Estimated by a model fitted to DFT

2H-WSe2, Mo_W-Na_i pair
functional: ML-HSE06
E_B (neutral): -0.09 eV

BeO (P63mc), W migration by the vacancy mechanism, wurtzite, on Be's site, paired with a vacancy of Be, charge 0
functional: surrogate HSE06
migration barrier: 3.15 eV

fluorite CaF2, selenium atom occupying a fluorine site beside lithium on the calcium site
functional: ML-predicted HSE06
fixed-charge binding energy for Li_Ca(-1) + Se_F(0) → Li_Ca–Se_F(-1): 1.04 eV

cuprite Cu2O, one Br atom in place of a host O atom and O substituting for Cu side by side
functional: ML-estimated HSE06
complex binding energy for total charge -1: 1.76 eV

wurtzite GaN, silicon replacing a gallium atom beside molybdenum on the gallium site
functional: ML-predicted HSE06
remark: shallow levels aren't counted
+1/0 thermodynamic level below the CBM: 0.04 eV

GaAs (F-43m), +3 state of the I_As-V_As pair, zinc-blende
functional: ML-r2SCAN
rate-limiting migration barrier: 2.56 eV

wurtzite AlN, complex of Ga in place of one N atom and I in place of one N atom
functional: surrogate HSE06
remark: shallow levels aren't counted
transition level above valence band (+4/+3): 0.75 eV

4H-SiC, Se on Si's site next to Te on Si's site
functional: estimated HSE06
reaction energy gain for Se_Si(0) + Te_Si(0) → Se_Si–Te_Si(0): 0.67 eV